At the ML-r²SCAN level, the Si1 Ti2 (013) surface in Pnma, No. 62 shows a work function of 4.10 eV. According to ML-r²SCAN, a neutral Ba vacancy in BaV2Sb2 in Pmm2 (Ba-rich) has a formation energy of 3.29 eV. At the ML-r²SCAN with HSE06 band edges level, RuSb on GaN(10-10) (remark: this method failed a lab check) shows an n-SBH of 1.29 eV. According to ML-r²SCAN with HSE06 band edges, a Cd/SiGe(110) Schottky contact (remark: this method failed a lab check) has an n-SBH of 0.86 eV. According to ML-r²SCAN, Ni2 Pd1 Te6 in P-31m, No. 162 (remark: without LO-TO splitting) has an ω_max(Γ) of 212 cm⁻¹. At the ML model of a dielectric-dependent hybrid + SOC level, the KTaO3/BaSn0.5Hf0.5O3 interface on PrScO3(001) (remark: this method failed a lab check) shows a ΔE_c (BaHf0.5Sn0.5O3 relative to KTaO3) of 2.80 eV. At the ML-r²SCAN+rVV10 level, the Pb(001)–anti-CdI2-structured Nb2C(0001) interface (remark: this method failed a lab check) shows an ideal work of separation of 2.54 J/m2. At the ML-r²SCAN level, Ag1 Al1 O6 Si1 Sn1 in P4bm, No. 100 (remark: without LO-TO splitting) shows an ω_max(Γ) of 942 cm⁻¹. According to ML-r²SCAN, an InMg/a-Al2O3 stack (remark: a learned potential made the glass; this method failed a lab check) has an effective workfunction Φ_eff of 3.47 eV. At the ML-r²SCAN+rVV10 level, As1 Li1 Te2 in C2/m, No. 12 (300 K) shows a lattice contribution to thermal conductivity in the isotopically pure limit of 1.20 W m⁻¹ K⁻¹. According to ML-r²SCAN, In2 Sr3 Zn2 in Pbcm, No. 57 has a plasma energy of 1.96 eV. According to ML-HSEsol, In1 Se4 Y3 in P63mc, No. 186 has a static k value of 20.4. According to ML-r²SCAN, Ni14 Ta2 W1 in Cmc21, No. 36 has an enthalpy of formation of -0.17 eV/atom. At the ML-r²SCAN level, Fe3 Ga1 W1 in R-3m, No. 166 shows an elastic shear modulus of 81 GPa. At the ML-r²SCAN level, the Al15 Co4 Ru12 V3 (11-20) surface in P-6, No. 174 shows a r²SCAN adsorption energy of CH3 of 0.09 eV. According to ML-r²SCAN+rVV10 with HSE06 band edges, the Re(10-10) [P63/mmc]/LiCl(100) [Fm-3m] contact (remark: this method failed a lab check) has an n-SBH of 3.61 eV. According to ML-HSE, KAuS in Cmcm has an electronic contribution to the dielectric constant of 4.25. At the ML-r²SCAN+rVV10 level, the (132) surface of Cd5TeSe4 in Imm2 (from the bulk band edges) shows an E_vac − E_VBM of 5.68 eV. At the ML-r²SCAN level, Cr1 Fe1 Mn1 Ru1 V4 in P-42m, No. 111 shows an elastic shear modulus of 96 GPa. According to ML-HSE, GeS2 in Fdd2 has a predicted energy band gap of 3.56 eV. At the ML-HSE level, Ca1 F6 Ni1 Zn1 in C2/c, No. 15 shows a predicted energy band gap of 6.42 eV. At the ML-r²SCAN+rVV10 level, Pb2Cu(C3H2O3N3)4·6H2O in P-1 shows a predicted energy band gap of 1.82 eV. According to ML-HSE06 + SOC, GaAs0.1875P0.25Sb0.5625/In0.9375Al0.0625P on InP(001) (remark: this method failed a lab check) has a ΔE_c (In0.9375Al0.0625P relative to GaAs0.1875P0.25Sb0.5625) of -0.21 eV. According to ML-r²SCAN+U+rVV10, CoF4 in P21/c has a predicted energy band gap of 1.87 eV. According to ML-r²SCAN+rVV10, the ZrTe2(0001) [P-3m1]/NiAs(10-11) [P63/mmc] interface, coincidence cell 4 (remark: this method failed a lab check) has an ideal work of separation of 0.89 J/m2. At the ML-r²SCAN level, neutral V_Al in Al1 Ca1 Ga1 in P2221, No. 17 (in the aluminum-rich limit) shows a formation energy of 1.33 eV. At the ML-r²SCAN with HSE06 band edges level, Zr_La in La2 S3 in Fddd, No. 70 (Δμ at the growth limit of lowest defect ΔH_f) (remark: further charges may be stable) shows a defect formation energy at mid-gap of -0.10 eV. According to ML-HSE, V_Si in kesterite Ag2ZnSiS4 (remark: further charges may be stable) has a (+/0) CTL above the VBM of 0.92 eV. At the ML-r²SCANh level, Cs2 O6 Te1 Ti1 in R3, No. 146 (remark: without LO-TO splitting) shows an ω_max(Γ) of 739 cm⁻¹. According to ML-r²SCAN+rVV10, the Al1 Ca1 Ga1 Ir2 (100) surface in P4/nmm, No. 129 has a work function of 4.07 eV. According to ML-r²SCAN, kotoite-type Ni3(BO3)2 has an elastic shear modulus of 83 GPa. At the ML-r²SCAN and r²SCAN+rVV10 level, Be1 Mg2 Se5 Te3 Zn5 in Pc, No. 7 shows an electronic contribution to the dielectric constant of 6.16.